Calculated results with some random noise added

Calculations on the B–N complex (B_{Si}–N_{O}) in sinoite (disilicon dinitride oxide) with approximate HSE06 yield a transition level below conduction band (+1/0) of 5.77 eV.